| crystal | symmetry | method | remark | result |
|---|---|---|---|---|
| Al$_{0.25}$Ga$_{0.75}$As$_{0.6875}$P$_{0.3125}$–Zn$_x$Mg$_{1-x}$Se (x = 0.875) heterointerface grown on GaAs(001) | - | ML-HSE06 + SOC | this method failed a lab check | electron barrier from the first layer into the second -0.25 eV |
| AuIn$_2$/InP(001) | - | ML-r2SCAN | - | interface energy 0.76 J/m² |
| (2 0 1)-oriented TiV$_2$O$_4$ surface | Cmmm, no. 65 | ML-RPBE | - | adsorption energy of C by RPBE 3.48 eV |
| P2$_1$/m NbSe$_3$(001)/P6$_3$/mmc LaSeF(0001) stack | - | ML-r2SCAN+rVV10 with HSE06 band edges | this method failed a lab check | electron barrier 1.51 eV |